Estimated by a model fitted to DFT

formula, method, remark, interfacial work of separation [J/m2]
hexagonal MoN(101̄0) on a rhombohedral Zr₃O(101̄1) substrate, surrogate r2SCAN+rVV10, -, 3.95
CuZn(110) on top of Mo₂N(100) (anti-anatase type), surrogate r2SCAN+rVV10, "this method has passed no lab check, and failed one on pairs that react", 2.79
P63/mmc Nb2AlC(0001) on Pm-3n V3Ge(111), surrogate r2SCAN+rVV10, -, 4.26
fcc Au(110) on a rhombohedral Ba₃Nb₂O₈(0001) substrate, surrogate r2SCAN+rVV10, this method failed a lab check: work of separation, 0.5
orthorhombic PtSi(011) on an orthorhombic PtGe₂(110) substrate, surrogate r2SCAN+rVV10, -, 1.94
cubic V₃Sb(100) on a tetragonal NbAs(001) substrate, surrogate r2SCAN+rVV10, -, 4.95
bcc Li(100) on a tetragonal MgH₂(100) substrate, surrogate r2SCAN+rVV10, this method failed a lab check: work of separation, 0.6
antiperovskite Ti₃InN(111) on a trigonal HfSe₂(0001) substrate, surrogate r2SCAN+rVV10, this method failed a lab check: work of separation, 1.25